Machine-learning estimates, not calculations

1. Cu(111)/Li₃P(101̄0) interface: ML-r2SCAN+rVV10 (remark: this method failed a lab check: work of separation) work per unit area to separate the interface into two free surfaces 0.99 J/m^2
2. Co₂MnGe(100)/Sr₂ZnN₂(001) interface: ML-r2SCAN+rVV10 (remark: this method failed a lab check: work of separation) work per unit area to separate the interface into two free surfaces 2.37 J/m^2
3. HfTe₃(001)/Ge₃N₄(101̄0) interface: ML-r2SCAN+rVV10 (remark: this method failed a lab check: work of separation) work per unit area to separate the interface into two free surfaces 0.94 J/m^2
4. Cu3Au(111) on NiSi(210) (MnP structure): ML-r2SCAN+rVV10 (remark: this method has passed no lab check, and failed one on pairs that react) reversible work per unit area to separate the interface into two free surfaces 2.92 J/m^2
5. TmTl(110)/InGa₃N₄(010) [wurtzite (11-20)] interface: ML-r2SCAN+rVV10 (remark: this method failed a lab check: work of separation) work per unit area to separate the interface into two free surfaces 2.27 J/m^2
6. CoAl(110) on LaInO3(010) (orthorhombic perovskite structure): ML-r2SCAN+rVV10 (remark: this method failed a lab check: a work of adhesion's change between two substrates) reversible work per unit area to separate the interface into two free surfaces 2.37 J/m^2
7. Mg(0001)/TbAsO₄(100) interface: ML-r2SCAN+rVV10 (remark: this method failed a lab check: work of separation) work per unit area to separate the interface into two free surfaces 0.8 J/m^2
8. MoP(101̄0)/MgF₂(100) interface: ML-r2SCAN+rVV10 (remark: this method failed a lab check: work of separation) work per unit area to separate the interface into two free surfaces 0.27 J/m^2
9. Cmcm Nb2B3(010) on Pm-3m AuZn(100): ML-r2SCAN+rVV10 work per unit area to separate the interface into two free surfaces 4.22 J/m^2
10. TiS₂(0001)/Mg₂SiO₄(100) interface: ML-r2SCAN+rVV10 work per unit area to separate the interface into two free surfaces 0.52 J/m^2
11. Cu₃Al(100)/TeO₂(110) interface: ML-r2SCAN+rVV10 (remark: this method failed a lab check: work of separation) work per unit area to separate the interface into two free surfaces 0.81 J/m^2
12. TiTc(110)/Cu₂CdSiSe₄(010) interface: ML-r2SCAN+rVV10 (remark: this method failed a lab check: work of separation) work per unit area to separate the interface into two free surfaces 2.08 J/m^2